Approximate values from a learned model for real and hypothetical materials.

ML-r2SCAN meta-GGA predicts that Ag1 P4 Sn1 [C2/m] has a permittivity at 633 nm (ε1) of 10.
ML-r2SCAN meta-GGA gives V_{O} (q = 0) in Cu2 O24 Ti11 [P1] a change of the net moment by a vacancy of 0.52 μB.